Neural-network predictions for possibly hypothetical materials (not calculations)

When LaBiS₃ (space group Pnma) is calculated with ML-hybrid DFT (HSE06), the estimated energy band gap is 2.04 eV.

We ran ML-hybrid DFT (HSE06) on CaZr₃Ti₅PbO₁₈ (space group Cm) and found that its estimated energy band gap is 4.02 eV.

We ran ML-hybrid DFT (HSE06) on Y₄Sn₂C (space group I4/mmm) and found that its estimated energy band gap is 0.00 eV.

We ran ML-hybrid DFT (HSE06) on Sm2Te3O12 (space group P-3m1) (remark: 4f levels left out) and found that its estimated energy band gap is 4.16 eV.

We ran ML-hybrid DFT (HSE06) on La₄Lu₆Bi₃As₃ (space group P4/nmm) and found that its estimated energy band gap is 0.00 eV.

When Ga₆NOF₁₀ (space group Pmn2₁) is calculated with ML-hybrid DFT (HSE06), the estimated energy band gap is 3.22 eV.

When KYCrTe₄ (space group R3m) is calculated with ML-hybrid DFT (HSE06), the estimated energy band gap is 0.00 eV.

We ran ML-hybrid DFT (HSE06) on Zn3In2Cu2SnBiBr14 (space group P-1) and found that its estimated energy band gap is 2.01 eV.